amorphous Hf₀.₆Si₀.₄O₁.₇₁N₀.₁₉/Si₃Ge / ML-r²SCAN with hybrid band edges (remark: a learned potential made the glass; this method failed a lab check) / electron barrier: 2.01 eV
Sr-La-Zn compound Sr₅LaZn₆ (Cmmm, no. 65), neutral lanthanum vacancy defect (Vac_La), lanthanum-rich environment / ML-r2SCAN meta-GGA / defect formation energy: 2.13 eV
ZrPd₃ in contact with Si(100) / ML-r2SCAN meta-GGA / interface energy: 0.71 J/m²
Y2Be2CuNiPt (Cmmm) / ML-r2SCAN meta-GGA / energy of formation: -0.55 eV per atom
Ba₂GeTe₄ (P2₁/m, no. 11) / ML-r²SCAN+rVV10 / shear modulus: 11.6 GPa
La-Os-Bi-Zn compound La₂OsBiZn (P2₁/m, no. 11), (100) face / ML-r2SCAN meta-GGA / work function: 3.07 eV
Ru-Ir compound Ru₈Ir (I4/mmm, no. 139) / ML-r2SCAN meta-GGA / plasma frequency: 7.72 eV
calcium indium phosphide Ca₃In₂P₄ (C2/c, no. 15), antisite calcium on the indium sublattice (Ca_In), at the defect's most favorable μ limit / ML-r²SCAN with HSE06 band edges (remark: further charges may be stable) / formation energy with Fermi level in mid gap: 0.75 eV